Estimated by a model fitted to DFT

[ML-predicted r2SCAN+rVV10] I4/mmm In(110) on P-4m2 AlInAs2(112) [zincblende (110)] (remark: this method failed a lab check: work of separation): interfacial work of separation = 0.82 J/m2
[ML-predicted r2SCAN+rVV10] monoclinic Te2O5(100) covered by hexagonal MoS2(0001): interfacial work of separation = 0.45 J/m2
[ML-predicted r2SCAN+rVV10] cubic AgCl(100) covered by B2 TiTc(100) (remark: this method failed a lab check: work of separation): interfacial work of separation = 2.07 J/m2
[ML-predicted r2SCAN+rVV10] Fm-3m HoS(100) on P-3m1 Ho2O2Se(01-11) (remark: this method failed a lab check: work of separation): interfacial work of separation = 1.35 J/m2